Within ML-r2SCAN+rVV10, a Sb(0001)/LiTaO₃(101̄0) stack is found to have a spacing of 2.35 Å.

Within ML-r2SCAN, CaLi₂Sn (P4/mmm) is found to have a reflectance (dip in reflectance) of 42.3 %.

Within ML-r2SCAN, SrPd₂Si (Pnma) is found to have an interband ε2 (1 eV) of 23.3.

Within ML-r2SCAN, LiZrNiFe (Pmm2) is found to have a width of hyperbolic range of 0.000 eV.

Ba₄Hf₃O₁₀ (P1̄) was studied in ML-HSE06, where its predicted least direct gap equals 5.30 eV.

Within ML-r2SCAN+rVV10, Rb₂PtI₃Cl (R3̄) is found to have a distance to the next conduction band of 2.81 eV.

SiInCr4Se8 (F-43m) was studied in ML-r2SCAN, where its elastic constant (C11) equals 89 GPa.

Within ML-r2SCAN + SOC, BaAl2SiO6 (C2/c) is found to have a valence spin splitting coefficient α of 0.0000 eV Å.